# Surrogate-model predictions for materials that may not exist

ML-r²SCAN with HSE06's shift run on non-crystalline Y0.5B0.5OxNy (N/(N+O) = 0.25) (remark: a learned potential made the glass; this method failed a lab check) finished: predicted Tauc optical gap = 4.54 eV
ML-r²SCAN with HSE06's shift run on non-crystalline Al2O3-B2O3-TiO2 (22.2 mol% B2O3 and 14.8 mol% TiO2, balance Al2O3) (remark: a learned potential made the glass; this method failed a lab check) finished: predicted Tauc optical gap = 4.27 eV
ML-r²SCAN with HSE06's shift run on non-crystalline B2O3-Al2O3-SiO2-CaO (28.2 mol% Al2O3, 22.6 mol% SiO2 and 16.1 mol% CaO, balance B2O3) (remark: a learned potential made the glass; this method failed a lab check) finished: predicted Tauc optical gap = 6.87 eV
ML-r²SCAN with HSE06's shift run on amorphous Zr94Al6 oxynitride with 7% N (remark: a learned potential made the glass; this method failed a lab check) finished: predicted Tauc optical gap = 4.18 eV
ML-r²SCAN with HSE06's shift run on non-crystalline Si0.74B0.19Ba0.07OxNy (N/(N+O) = 0.19) (remark: a learned potential made the glass; this method failed a lab check) finished: predicted Tauc optical gap = 5.70 eV
ML-r²SCAN with HSE06's shift run on non-crystalline P23S19Se29Ta29 (remark: a learned potential made the glass; this method failed a lab check) finished: predicted Tauc optical gap = 1.85 eV
ML-r²SCAN with HSE06's shift run on amorphous Te66Ni34 oxide (remark: a learned potential made the glass; this method failed a lab check) finished: predicted Tauc optical gap = 3.61 eV
ML-r²SCAN with HSE06's shift run on non-crystalline Ge59Se9Te32 (remark: a learned potential made the glass; this method failed a lab check) finished: predicted Tauc optical gap = 0.36 eV
ML-r²SCAN with HSE06's shift run on non-crystalline SnO2-ZnO-La2O3 (25.4 mol% ZnO and 5.8 mol% La2O3, balance SnO2) (remark: a learned potential made the glass; this method failed a lab check) finished: predicted Tauc optical gap = 2.54 eV
ML-r²SCAN with HSE06's shift run on amorphous N53Ge47 oxide (remark: a learned potential made the glass; this method failed a lab check) finished: predicted Tauc optical gap = 4.51 eV
ML-r²SCAN with HSE06's shift run on non-crystalline In2O3-ZnO-SnO2-WO3 (36.5 mol% ZnO, 11.7 mol% SnO2 and 5.8 mol% WO3, balance In2O3) (remark: a learned potential made the glass; this method failed a lab check) finished: predicted Tauc optical gap = 2.29 eV
ML-r²SCAN with HSE06's shift run on amorphous Ti29Sr26Zr23Si22 oxide (remark: a learned potential made the glass; this method failed a lab check) finished: predicted Tauc optical gap = 4.60 eV
ML-r²SCAN with HSE06's shift run on non-crystalline SnO2-GeO2-In2O3 (26.2 mol% GeO2 and 9.3 mol% In2O3, balance SnO2) (remark: a learned potential made the glass; this method failed a lab check) finished: predicted Tauc optical gap = 2.43 eV
ML-r²SCAN with HSE06's shift run on non-crystalline SiO2-CaO-Al2O3-ZrO2 (22 mol% CaO, 4.7 mol% Al2O3 and 4.2 mol% ZrO2, balance SiO2) (remark: a learned potential made the glass; this method failed a lab check) finished: predicted Tauc optical gap = 6.17 eV
ML-r²SCAN with HSE06's shift run on non-crystalline As14Ge12Se74 (remark: a learned potential made the glass; this method failed a lab check) finished: predicted Tauc optical gap = 1.68 eV
ML-r²SCAN with HSE06's shift run on non-crystalline Si0.65Al0.35OxNy (N/(N+O) = 0.7) (remark: a learned potential made the glass; this method failed a lab check) finished: predicted Tauc optical gap = 4.82 eV